Machine-learning estimates, not calculations

We ran estimated r2SCAN meta-GGA on diffusion of interstitial cobalt in monoclinic zirconium(IV) oxide (space group P2$_{1}$/c) (charge state 0) and found that its migration barrier is 2.04 eV.
When diffusion of interstitial vanadium in zincblende zinc monosulfide (space group F$\bar{4}$3m) (charge state 0) is calculated with surrogate r2SCAN meta-GGA, the migration barrier is 0.99 eV.